Note: every value here is a machine-learned estimate of the named method's result; none was calculated or measured. Some random noise has been added.

Q: What is the ML-estimated DFT-HSE06 pairing energy (positive = bound) for neutral defects for a complex of interstitial Ni and P incorporated on the Zr sublattice in monoclinic ZrO$_{2}$ (P2$_{1}$/c)? A: 1.90 eV.
Density functional theory with ML-estimated DFT-HSE06 puts the pair binding strength (energy by which the neutral pair lies below its separate neutral constituents) for a single H atom replacing Mo as a nearest neighbour of the H-on-Mo substitution in single-layer MoTe$_2$ at about 1.03 eV.
Estimated work of separation after relaxation for GeO$_2$(110) (rutile structure) covered first with O at an areal density of 9.3 nm^-2 and then with CuPd(110) (remark: this method failed a lab check: a work of adhesion's change between two substrates) (ML-estimated r²SCAN+rVV10): 0.6 J/m^2.
Going by ML-estimated DFT-r2SCAN, the work of separation (relaxed separated slabs minus the joined interface, per unit area, with the impurity on its preferred side) for a layer of Au(111) on a substrate of MoB(112) (α-MoB structure) with S at a dose of 4.3e14 cm^-2 sandwiched between them (remark: not checked against measurements) should be 0.39 J/m^2.
Question: For a dopant-vacancy complex of composition P2ZnV in diamond-cubic Ge (Fd-3m), what is the total binding energy (neutral cluster relative to all its separate neutral parts, positive if bound) in ML-estimated DFT-HSE06? Answer: about 3.8 eV.
